Rough figures, taken from calculations and perturbed at random.

Approximate HSE06 puts the E_b for neutral defects (positive means attraction) for Sc incorporated on the Hf sublattice neighboring an O monovacancy (Sc(Hf)–V(O)) in monoclinic hafnium(IV) oxide at about 4.57 eV.
The approximate HSE06 prediction for the E_b for neutral defects (positive means attraction) of B incorporated on the Ga sublattice neighboring In incorporated on the Ga sublattice (B(Ga)–In(Ga)) in cubic gallium monoarsenide is about 0.0 eV.
Density functional theory with approximate HSE06 puts the E_b for neutral defects (positive means attraction) for Zr incorporated on the Si sublattice neighboring the F interstitial (Zr(Si)–F(i)) in quartz (silicon(IV) oxide) (P3221) (remark: Zr_Si–F_i can rearrange into a lower defect; F_i can rearrange into a lower defect) at 0.65 eV.
For a system consisting of a tellurium–zinc divacancy (V(Te)–V(Zn)) in zinc telluride (F-43m) (remark: v_Te can rearrange into a lower defect), the approximate HSE06 E_b for neutral defects (positive means attraction) is 2.82 eV.
The approximate HSE06 result for the E_b for neutral defects (positive means attraction) of Al on Sn's site next to F on O's site in rutile SnO2 (P42/mnm) is about 3.3 eV.
For a system consisting of Be incorporated on the Al sublattice neighboring Zn incorporated on the Al sublattice (Be(Al)–Zn(Al)) in 2H-aluminium nitride, the approximate HSE06 E_b for neutral defects (positive means attraction) is 0.6 eV.
Turning to Cl on O's site next to Y on Al's site in alpha-Al2O3 (R-3c), the approximate HSE06 E_b for neutral defects (positive means attraction) amounts to about 0.59 eV.
Method: approximate HSE06; property: E_b for neutral defects (positive means attraction); structure: In incorporated on the Zn sublattice neighboring In incorporated on the Zn sublattice (In(Zn)–In(Zn)) in wurtzite zinc monoxide (P63mc); value: about -0.2 eV.
Question: For Ag incorporated on the Zn sublattice neighboring a Zn monovacancy (Ag(Zn)–V(Zn)) in wurtzite zinc monoxide, what is the E_b for neutral defects (positive means attraction) in approximate HSE06? Answer: 0.94 eV.
Result for N incorporated on the O sublattice neighboring Ta incorporated on the Hf sublattice (N(O)–Ta(Hf)) in monoclinic hafnium(IV) oxide, approximate HSE06 level, E_b for neutral defects (positive means attraction): about 4.3 eV.
The table lists the approximate HSE06 E_b for neutral defects (positive means attraction) for Si incorporated on the Sb sublattice neighboring a Sb monovacancy (Si(Sb)–V(Sb)) in gallium(III) antimonide-I (remark: Si_Sb–v_Sb can rearrange into a lower defect; v_Sb can rearrange into a lower defect) as 0.9 eV.
Modelling C incorporated on the N sublattice neighboring Si incorporated on the B sublattice (C(N)–Si(B)) in hexagonal boron nitride with approximate HSE06, one finds that the E_b for neutral defects (positive means attraction) is 1.8 eV.
[approximate HSE06] The E_b for neutral defects (positive means attraction) for Zn incorporated on the Al sublattice neighboring Zr incorporated on the Al sublattice (Zn(Al)–Zr(Al)) in sapphire (aluminum(III) oxide) is 5.69 eV.
